Predictions of a model fitted to DFT for known or invented materials (not simulated directly):

Na$_{3}$In(VO$_{4}$)$_{2}$ (space group I-4m2); ML-r2SCAN meta-GGA; Ranganathan–Ostoja-Starzewski anisotropy index 0.51